Surrogate-model predictions for real and hypothetical materials

At the ML-RPBE level, MgGa4Al3(111) in Pmma shows a RPBE adsorption energy of N of -0.57 eV.
At the ML-RPBE level, SmAl2C2(10-10) in P63/mmc shows a RPBE adsorption energy of C of 2.53 eV.
According to an ML model of the study of adsorption in HSE06 (starting from r2SCAN's structures), the (0001) surface of Si3Te4 in R-3m has an oxygen adsorption energy calculated with the HSE06 hybrid functional of 1.66 eV.
At the ML-r2SCAN meta-GGA level, CuAs(041) in Cmcm shows a ΔE_ads(OH) at the r²SCAN level of 0.26 eV.
At the ML-RPBE level, the (100) surface of TaPd2Te3 in P21/m shows a RPBE adsorption energy of N of 1.78 eV.
At the ML-RPBE level, Cs5SiP3(010) in Pbcm shows a RPBE adsorption energy of H of 0.08 eV.
According to ML-r2SCAN meta-GGA, the (110) surface of Ti5In10C6N4 in Cm has a ΔE_ads(NH3) at the r²SCAN level of -0.97 eV.
At the ML-r2SCAN meta-GGA level, the (211) surface of Mn3Pd9In3Al in Pm-3m shows a ΔE_ads(CO) at the r²SCAN level of -1.18 eV.
According to ML-RPBE, Mg10Zr2Ta3Be9Co12(100) in F-43m has a RPBE adsorption energy of H of -0.68 eV.
According to ML-RPBE, the (001) surface of GeBi4As2WS4 in P4/nmm has a RPBE adsorption energy of H of 0.49 eV.
According to an ML model of the study of adsorption in HSE06 (starting from r2SCAN's structures), HfC(331) in Fm-3m has a ΔE_ads(OH) at the HSE06 level of -1.28 eV.
According to ML-r2SCAN meta-GGA, the (010) surface of Co3SnSi in Pmc21 has an Ead of H using r²SCAN of -0.66 eV.